Task: estimate the ML-DFT (r2SCAN) result for intermetallic Sc5Al (C2/m, #12).
Answer: plasma frequency 2.2 eV

Task: estimate the ML-PBEsol + SOC result for As3CaIn3Pt15Sc (P-6m2, #187).
Answer: intrinsic resistivity at 300 K 50 μΩ-cm

Q: What does ML-DFT (r2SCAN) give for Zn2HfGeO6 (R3)?
A: The ε_∞ (r2SCAN) is 4.3.

Task: estimate the ML-r²SCAN+rVV10 with HSE06 band edges result for the yttrium orthovanadate (100) (zircon structure)–molybdenum(110) interface.
Answer: n-type barrier height 0.4 eV

Task: estimate the ML model of a dielectric-dependent hybrid + SOC result for a lead titanate/BaxSr1−xTiO3 (x = 0.5) heterostructure, coherently strained to (001)-oriented KTaO3 (remark: this method failed a lab check).
Answer: E_c(second layer) - E_c(first layer) 0.0 eV

Q: What does ML-DFT (r2SCAN) give for a film of FeTi on a-HfO2, with 7 O/nm² at the interface (remark: a learned potential made the glass)?
A: The work of separation with slabs frozen at the interface geometry is 3.7 J/m^2.

Task: estimate the ML-DFT (r2SCAN) result for a (0001)-oriented surface of lithium lanthanum sulfide (Li3LaS3) (P-31m, #162).
Answer: ionisation energy 5.1 eV

Task: estimate the ML-r²SCAN+rVV10 result for amorphous Nb62Ti17Lu16Ge5 oxide (remark: a learned potential made the glass).
Answer: mass per unit volume 5.0 g/cc

Q: What does ML-r²SCAN+rVV10 give for Sb-Ge-Se glass (26 at.% Ge and 20 at.% Se, balance Sb) (remark: a learned potential made the glass)?
A: The E is 35 GPa.

Q: What does ML-DFT (r2SCAN) give for Hf19.8Mg12.3Al11.9O28N28 glass (remark: a learned potential made the glass)?
A: The static dielectric constant ε_0 is 17.

Task: estimate the ML-DFT (r2SCAN) result for Ba4SnO6 (R-3c).
Answer: incompressibility 83 GPa

Q: What does an ML model of a dielectric-dependent hybrid + SOC give for a Sr0.5Pb0.5Zr0.75Ti0.25O3/KTaxNb1−xO3 (x = 0.5) heterostructure, coherently strained to (001)-oriented K0.5Ag0.5Ta0.75Sb0.25O3 (remark: this method failed a lab check)?
A: The E_c(second layer) - E_c(first layer) is -1.2 eV.

Q: What does ML-DFT-PBEsol give for barium calcium protactinium oxide (Ba3CaPa2O9) (P-3m1, #164)?
A: The incompressibility is 113 GPa.

Task: estimate the ML-r²SCAN+rVV10 with HSE06 band edges result for the lithium aluminate (100) (γ-LiAlO2 structure)–rhodium(111) interface.
Answer: n-type barrier height 2.7 eV

Task: estimate the ML-hybrid DFT (HSE06) result for As(Se) in tungsten molybdenum selenide (W2MoSe6) (P-6m2, #187) (remark: further charges may be stable).
Answer: (0/−1) level relative to the valence band maximum 0.1 eV

Q: What does ML-DFT (r2SCAN) give for intermetallic LaMnZn11 (C2/m, #12)?
A: The elastic shear modulus is 50 GPa.